Surrogate-model predictions

ML-estimated HSE06 gives In on the W sublattice immediately neighbouring the Ga_Se substitutional defect in 2H-WSe2 an equilibrium binding energy at the valence band's top of 0.85 eV.

ML-HSE06 gives the Te_Ge substitutional defect directly beside the Ag_Ge substitutional defect in diamond-cubic Ge a binding energy (positive if they attract) (Ag_Ge(-1) + Te_Ge(+2) → Ag_Ge–Te_Ge(+1)) of 1.19 eV.

ML-predicted HSE06 predicts that the nearest-neighbour pair of the Al_In substitutional defect and the N_i defect in bixbyite In2O3 has an energy gain upon Al_In(0) + N_i(+1) → Al_In–N_i(+1) of 0.7 eV.

surrogate HSE06 gives the first-neighbour pair formed by K substituting for Si and a single Mo atom replacing Si in Si-I a binding energy of the complex formed via K_Si(0) + Mo_Si(+1) → K_Si–Mo_Si(+1) of 1.8 eV.